Surrogate-model predictions

1. ferroelectric orthorhombic hafnia, V_O–P_O pair: surrogate HSE06 binding energy for (P_O-V_O)^{•••} formed from P_O^{•} + V_O^{••} (> 0 is attractive) 0.92 eV